Properties predicted by machine learning for materials that may not exist:

With ML-r2SCAN, we obtain for Al2ZnRh21 (Cmmm) a modulus of elasticity in tension of 336 GPa. With ML-r2SCAN, we obtain for Ba3IrCa2 (P4/mmm) a modulus of elasticity in tension of 22.3 GPa.